formula  space group  theory  result
V6Pr2Te9O9  P21/m  ML-r2SCAN meta-GGA  Poisson's ratio 0.289
Ga2Sr3Ge4O14  P321  ML-r2SCAN meta-GGA  refractive index (RI) 1.82
LaCaIn2Se4  Ima2  ML-r²SCAN+rVV10  worst-axis resistivity scaling figure of merit ρ0 × λ 156 ×10⁻¹⁶ Ω m²
In2Zn3Cu5  C2/m  ML-r2SCAN meta-GGA  magnetization M 0.000 Bohr magnetons per atom